Properties predicted by machine learning for materials that may not exist (not calculations).

Zr<sub>80</sub>Ge<sub>20</sub> glass by ML-r2SCAN+rVV10 (remark: a learned potential made the glass) -> energy of formation from the elements -0.31 eV/atom
AgTaO<sub>3</sub>/Ba<sub>0.5</sub>Sr<sub>0.5</sub>GeO<sub>3</sub> heterojunction (substrate: SrTiO<sub>3</sub>(001)) by an ML model of a dielectric-dependent hybrid + spin-orbit coupling (remark: this method failed a lab check) -> valence band offset E<sub>v</sub>(AgTaO<sub>3</sub>) − E<sub>v</sub>(Ba<sub>0.5</sub>Sr<sub>0.5</sub>GeO<sub>3</sub>) 0.27 eV
triclinic YGa<sub>31</sub>O<sub>48</sub> (P1), (001) slab, from the bulk band edges by ML-DFT (r2SCAN) -> VBM depth below vacuum 7.09 eV
cubic MoRuSi (F-43m) by ML-DFT (PBEsol) -> intrinsic resistivity at 300 K 42.2 μΩ-cm
trigonal LiGaSi<sub>2</sub>SeS (P-3m1), at a temperature of 300 K by ML-r2SCAN+rVV10 -> isotopically pure lattice thermal conductivity 12.8 W/(m·K)
Ra3Yb2O5Te (P4/mmm) by ML-DFT (r2SCAN) -> bare plasma frequency ω<sub>pl</sub> 0.79 eV
Pt<sub>3</sub>Sn (111) deposited on TiN (110) (rock salt type) by ML-r2SCAN+rVV10 (remark: this method failed a lab check) -> ideal work of separation 3.07 J/m2
ErSi on β-Ga2O3(001) by ML-DFT (r2SCAN) -> energy per unit interface area -3.49 J/m2